Values estimated by a neural network for materials that may not exist (not first-principles results):

According to ML-r2SCAN+rVV10, FeBaC (P4/nmm) has an unscreened plasma frequency of 1.7 eV.
At the ML-r2SCAN+rVV10 level, Sn3BiS6 (P21/m) shows an unscreened plasma frequency of 1.4 eV.